- EuLaMnO₈Sr₃ [Amm2], at T = 300 K: ML-r²SCAN+U median lifetime (heat carriers) 6.3 ps
- GaRhSc₂ [Pmma]: ML-r²SCAN width of hyperbolic range 0.000 eV
- La₆NbS₂Te₃ [C2/m]: ML-r²SCAN+rVV10 colour CIELAB (L*) 60.1
- Y2AuGa2 [P4/mbm]: ML-r²SCAN width of hyperbolic range 0.000 eV
- Al₃B₂Ir₃Y₆ [F222]: ML-r²SCAN interband ε2 (0.75 eV) 38.8
- MnO₈Sr₆ [Fm3̄m]: ML-r²SCAN+U mean field temperature 4.2 K
- CrCuZr₂ [P4/mmm]: ML-r²SCAN absorption of a small sphere in water (700 to 1350 nm) 5.49 μm²/μm³
- MgSO₄ (anhydrous magnesium sulfate) [I4₁/a]: ML-r²SCAN electron mass (in the ab plane) 0.49 m_e